Output of a DFT surrogate for possibly hypothetical materials (not calculations)

Formula & Space group & System & Functional & Remark & Result \\
\hline
amorphous W$_{0.81}$Al$_{0.19}$O$_{0.65}$N$_{1.38}$ & - & - & ML-r2SCAN+rVV10 & a learned potential made the glass & energy of formation -1.2 eV atom⁻¹ \\
amorphous Al62Sb30Y5Sr3 oxide & - & - & ML-r2SCAN & a learned potential made the glass & ΔE$_f$ -2.7 eV atom⁻¹ \\
R-3m RbErS2(10-11) on F-43m BAs(110) & - & - & ML-r2SCAN+rVV10 & this method failed a lab check & interfacial work of separation 0.4 J/m^2 \\
Ag2 Nb1 O6 Ta1 & R3 & point defect V$_\text{O}$ & an ML model of the study of a defect (r2SCAN, against HSE06's band edges) & further charges may be stable & defect formation energy for a midgap Fermi level, minimized over the allowed atomic chemical potentials 2.3 eV \\
VIr7 & P-6m2 & - & ML-r2SCAN & - & heat of formation -0.2 eV atom⁻¹ \\
amorphous ZrO$_2$ with a CuRe overlayer & - & - & ML-r2SCAN & a learned potential made the glass & unrelaxed W$_{ad}$ 1.5 J/m^2 \\
Lu3 Tc1 & P6$_3$/mmc & - & ML-r2SCAN & - & bulk modulus K 68 GPa \\
Cs10 Np3 S20 Sb1 Sr6 & C2/m & - & ML-r2SCAN+rVV10 & - & estimated bandgap 0.8 eV \\
amorphous HfO$_2$ with an Al$_3$Cd overlayer, interfacial oxygen 7 nm⁻² & - & - & ML-r2SCAN & a learned potential made the glass & unrelaxed W$_{ad}$ 3.6 J/m^2 \\
LaCa2Pd6PtCu2 & R-3m & - & ML-r2SCAN & - & unscreened plasma frequency 3.1 eV \\
monolayer Sb2Te3 on Bi(01-12) & - & - & ML-r2SCAN+rVV10 with HSE06 band edges & this method failed a lab check & φ$_{Bn}$ -0.2 eV \\
ZrSiS/1L-SnSe$_2$ contact & - & - & ML-r2SCAN+rVV10 with HSE06 band edges & this method failed a lab check & φ$_{Bn}$ 0.2 eV \\